# A fitted model's guesses for known or invented materials

1. LaSr2Y in P4mm, tetragonal: ML-DFT-r2SCAN bulk modulus B0 18.2 GPa
2. ordered Hg0.25Zn0.75Te in Pmn21, orthorhombic, substitutional Cu on the Hg site: an ML model of the study of a defect (r2SCAN+rVV10, against HSE06's band edges, with one trapped carrier's self-interaction removed) (remark: further charges may be stable) defect formation energy at mid-gap under the most favorable growth conditions -0.08 eV
3. a-SiO2/(Lu,Mg)Ox/a-HfO2 (Lu:Mg = 75:25 in the interlayer): ML-DFT-r2SCAN (remark: a learned potential made the glass; this method failed a lab check; the HfO2 is largely crystalline) Vth change -0.264 V
4. (1 0 0) Ni3Rh2AgZn4Sb surface in Cmcm, orthorhombic: ML-RPBE DFT-RPBE adsorption energy E_ads of H -0.24 eV
5. a-Si0.62Sc0.24Mg0.14O1.74: ML-DFT-r2SCAN (remark: a learned potential made the glass) formation energy E_f -3.09 eV per atom
6. baryte (BaSO4), substitutional F on the O site, Δμ at the growth limit of lowest defect ΔHf: ML-r2SCAN with HSE06 band edges (remark: further charges may be stable) formation energy with the Fermi level at midgap 0.82 eV
7. GaAs0.1875Sb0.8125/Al0.125Ga0.875As0.625Sb0.375 on GaSb(110): ML-HSE06+SOC (remark: this method failed a lab check) valence-band offset (GaAs0.1875Sb0.8125 minus Al0.125Ga0.875As0.625Sb0.375) 0.16 eV
8. Mn in the Ag matrix (T = 400 K): ML-DFT-r2SCAN grain boundary segregation free energy -0.02 eV
9. CuSb on top of amorphous Al2O3, with 7 O/nm² at the interface: ML-DFT-r2SCAN (remark: a learned potential made the glass) unrelaxed W_sep 2.03 J/m2
10. a-As0.2Se0.08S0.72: an ML model of a learned potential specific mass 2.64 g/cm³
11. interface between Zn(0001) and BaWO4(101) (scheelite type): ML-r2SCAN+rVV10 with HSE06 band edges electron barrier height 2.54 eV
12. Pnnm FeSe2(010) on C2/c BiO2(100): ML-r2SCAN+rVV10 with HSE06 band edges valence-band offset (FeSe2 minus BiO2) 0.92 eV
13. CuMg2TeO6 in P1, triclinic: ML-r2SCAN and HSE06 ε_inf 3.61
14. cubic GeTe(111)/cubic InP(111)B junction: ML-r2SCAN+rVV10 (remark: this method failed a lab check) work of separation 0.96 J/m2
15. Cs8La3ScAg4As8 in Cc: ML-r2SCAN+rVV10 electron effective mass m* 0.94 m0
16. Ga2TiO5 in Pnma, orthorhombic, interstitial Br atom: an ML model of the study of a defect (r2SCAN, against HSE06's band edges) (remark: further charges may be stable) defect formation energy at mid-gap under the most favorable growth conditions 5.00 eV